All values below are estimates from a machine-learned model of what the named method would give, not calculations or measurements. Some random noise has been added.

According to estimated HSE, the interstitial binding energy (relative to the existing neutral cluster and a distant neutral interstitial, positive if bound) for an interstitial Ni atom trapped by a complex of one vacancy and three Se on adjoining lattice sites in diamond cubic Si equals 1.6 eV.
The table lists the estimated HSE interstitial-to-cluster binding energy for a complex of one vacancy and two Ga on adjoining lattice sites in diamond-cubic Ge (Fd-3m) with the Au interstitial attached (remark: all defects neutral) as about 4.5 eV.
Estimated binding energy of the complex (neutral defects, energy cost of separating the pair) for a defect pair of Sr incorporated on the Si sublattice and W incorporated on the Si sublattice in zinc-blende SiGe (F-43m, no. 216, an ordered alloy) (estimated HSE): 0.6 eV.
This section concerns a nearest-neighbor B_i–Co_Ge pair in diamond-cubic germanium, whose binding energy of the complex for neutral pair from neutral constituents (positive means attraction) in estimated HSE is 2.6 eV.
Within the estimated HSE approximation, the binding energy (positive if they attract) (between neutral defects) for a B–Se defect pair (B_{Si}–Se_{Si}) in zinc-blende SiGe (F-43m, No. 216, an ordered alloy) takes the value 1.3 eV.
The predicted binding energy Eb (positive = bound) for neutral pair from neutral constituents for Pd on Si's site next to interstitial Al in zinc-blende SiGe (F-43m, an ordered alloy), using estimated HSE, is 2.5 eV.
Property: E_b (neutral pair from neutral constituents, energy cost of separating the pair); system: a pair made of substitutional vanadium and an O interstitial in germanium (Ge); estimated HSE value: about 2.1 eV.
Method: estimated HSE; property: binding energy for neutral defects (positive if bound); structure: the (Cr(Si)–Mg(Si)) defect complex in diamond cubic Si; value: 1.56 eV.
Estimated binding energy for neutral pair from neutral constituents (energy cost of separating the pair) for the (Hf(Ge) + Wᵢ) complex in zinc blende SiGe (F-43m, cubic, alloy with ordered site occupancy) (estimated HSE): 1.0 eV.
The estimated HSE Eb for neutral pair from neutral constituents (energy released on pairing) for the Br_Si-Ge_Si associate in Si is about 0.4 eV.
Note that the estimated HSE interstitial trapping energy (energy before capture minus energy after, neutral charge states throughout) for a single Cu interstitial held at a single ZnV defect in diamond-cubic Ge is 2.6 eV.
With the estimated HSE functional, the stepwise interstitial binding energy for the defect in silicon-I made by adding one Cr atom in an interstitial position to the vacancy-centred Se2V cluster (remark: all defects neutral) works out to about 1.8 eV.
The entry for the molybdenum interstitial complexed with the zirconium interstitial in Ge records the estimated HSE pairing energy for neutral defects (positive = bound) as 1.5 eV.
Estimated HSE | Al at an interstitial site bound to a complex of one vacancy and four Te on adjoining lattice sites in diamond cubic elemental silicon | incremental binding energy (separate cluster and interstitial minus the combined complex, all neutral) | about -0.4 eV
